Compound & Symmetry & Theory & Result \\
\hline
Ni$_8$Si$_2$B & C2/m & ML-r2SCAN meta-GGA & α$_V$/3 at 300 K 10.8 ppm/°C \\
Sr6Sc23Cd & Fm-3m & ML-r2SCAN, quasi-harmonic to first order & r²SCAN orientation-averaged coefficient of linear thermal expansion at 300 K 12.1 ppm/°C \\